Surrogate-model predictions

With ML-HSE06, we obtain for a nearest-neighbor pair of zinc at a germanium site and a zinc atom occupying a germanium site in germanium (remark: shallow levels aren't counted) a depth of the -3/-4 level below the CBM of 0.05 eV.
Calculations on Fe at an interstitial site paired with a single Mn interstitial at nearest-neighbour distance in bulk 2H-MoS2 with surrogate HSE06 (remark: shallow levels aren't counted) yield a ε(+2/+1) measured down from the conduction band edge of 0.72 eV.
Calculations on a complex of the Si vacancy and a single Li atom replacing Si at nearest-neighbour separation in β-Si3N4 (P63/m) with ML-estimated HSE06 (remark: shallow levels aren't counted) yield a depth of the -1/-2 level below the CBM of 3.76 eV.
Calculations on a Ni interstitial beside a Fe atom at an interstitial site in β-Ga2O3 (C2/m) with surrogate HSE06 (remark: shallow levels aren't counted) yield a transition level below conduction band (+2/+1) of 1.25 eV.
Calculations on a N_O substitution beside Hf replacing a Sc atom in bixbyite Sc2O3 with surrogate HSE06 (remark: shallow levels aren't counted) yield a +2/+1 thermodynamic level below the CBM of 4.12 eV.
Calculations on substitutional Li on the La site in the first coordination shell of a vacant O site in A-type La2O3 with ML-HSE06 (remark: shallow levels aren't counted) yield a E_C − ε(+2/0) of 4.14 eV.
With surrogate HSE06, we obtain for a nearest-neighbor pair of substitutional Ti on the Hf sublattice and Cu on the Hf site in ferroelectric orthorhombic HfO2 (remark: shallow levels aren't counted) a E_C − ε(-3/-4) of 1.75 eV.
Calculations on As on N's site next to Mg on Al's site in wurtzite AlN with estimated HSE06 (remark: shallow levels aren't counted) yield an energy of the +4/+3 transition below the conduction band bottom of 5.15 eV.
Calculations on Zr occupying one Al site adjacent to interstitial Cu in α-Al2O3 (R-3c) with ML-HSE06 (remark: shallow levels aren't counted) yield a transition level below conduction band (+3/+2) of 5.95 eV.
Calculations on a complex of As in place of one Si atom and B at a Si site in α-quartz SiO2 with estimated HSE06 (remark: shallow levels aren't counted) yield a E_C − ε(+1/0) of 7.05 eV.
With estimated HSE06, we obtain for Be on C's site next to interstitial vanadium (V, which isn't a vacancy) in C (Fd-3m) (remark: shallow levels aren't counted) a charge-state transition level (−/0) under the CBM of 1.98 eV.
Calculations on a complex of As in place of one Mg atom and Hf on the Mg site in MgO (Fm-3m) with ML-HSE06 (remark: shallow levels aren't counted) yield a transition level below conduction band (+3/+1) of 2.68 eV.